Estimated by a model fitted to DFT

cubic SrTl(110) covered by tetragonal Ba2Nb5O9(001) by ML-estimated r²SCAN+rVV10 → work of separation 1.22 J/m²
TiSi2(001) (Cmcm) covered by rhombohedral PdCoO2(01-12) by ML-estimated r²SCAN+rVV10 → work of separation 2.6 J/m²
SiC(111)B (F-43m) covered by hexagonal AlN(0001)B by ML-estimated r²SCAN+rVV10 → work of separation 3.9 J/m²
antifluorite Na2O(111) covered by ζ-Fe2N-type V2C(010) by ML-estimated r²SCAN+rVV10 (remark: this method failed a lab check: work of separation) → work of separation 1.98 J/m²